Estimates, from a fitted model

compound | ML-estimated lattice part of the thermal conductivity [W/mK]
Au0.995Rh0.005As2, 2.36
ordered AlAs0.75P0.25, 39.0
tetragonal ScAgSe2 (P-421m, tetragonal), 0.86
NiSb6Rh, 2.94
TaSnRh, 11.3
Ag3BP2, 1.19
cubic LiSnPd (F-43m, cubic), 2.11
LuIrGa, 4.04
HoNi0.7326Pd0.0074Bi1.76, 1.80
RuTe3, 5.8
EuMg2Na2, 1.71
Er2Ta2Pb, 5.1
tetragonal BaSnP2 (I-42d, tetragonal), 3.24
TiTeO, 5.00
CuPd0.45Al0.55Te2, 3.81
Al3Sb, 5.2